Formula, Space group, System, Theory, Remark, "Energy of formation of the defect with the Fermi energy at the gap centre, in the growth limit that favours it [eV]"
AgAlCuGaS4, "P2221, orthorhombic", phosphorus atom occupying a sulfur lattice site (P_S), "an ML model of the study of a defect (r2SCAN+rVV10, against HSE06's band edges)", further charges may be stable, 0.83